Estimated by a model fitted to DFT

ZnS in F-43m, Sn in interstitial configuration in charge state +2, zinc-blende by ML-HSE06 → rate-limiting migration barrier 1.05 eV
HfO2 in Pca21, single Lu atom replacing Hf directly beside C substituting for O by ML-HSE06 → binding energy of the +3 complex 0.89 eV
hexagonal BN, Be_B substitution next to germanium on the boron site by ML-predicted HSE06 (remark: shallow levels aren't counted) → position of the 0/-2 level above the VBM 4.2 eV
α-quartz SiO2, complex of a Ga_O substitution and a Ge_Si substitution by ML-predicted HSE06 → reaction energy gain for Ga_O(-1) + Ge_Si(0) → Ga_O–Ge_Si(-1) 0.93 eV
cubic CeO2, one Sn atom in place of a host Ce atom immediately neighbouring a single H interstitial by ML-estimated HSE06 (remark: shallow levels aren't counted) → transition level above valence band (+1/0) 3.12 eV
Hf0.5Zr0.5O2 in hafnia's polar orthorhombic form, with Hf and Zr in alternate (001) planes, C on Zr's site next to W on Hf's site by ML-HSE06 (remark: shallow levels aren't counted) → transition level for -2/-3 relative to the VBM 4.8 eV
β-Ga2O3 in C2/m, Cd_Ga-Mg_Ga complex by ML-predicted HSE06 → binding energy for Cd_Ga(0) + Mg_Ga(0) → Cd_Ga–Mg_Ga(0) 0.41 eV
θ-Al2O3, Ga on the Al sublattice adjacent to a single I atom replacing O by estimated HSE06 (remark: shallow levels aren't counted) → position of the +1/-1 level above the VBM 5.98 eV